Predictions of a model fitted to DFT for known or invented materials (not first-principles results):

Calculations on Ca$_{2}$TiS$_{4}$ (space group Pbam) with ML-r2SCAN meta-GGA yield a predicted derivative of the smallest direct gap with respect to ln V of 1.80 eV. Calculations on Mg$_{6}$AgAu (space group Pm$\bar{3}$) with ML-r2SCAN meta-GGA yield a T$_{vis}$ of a 10 nm film of 21.8 %.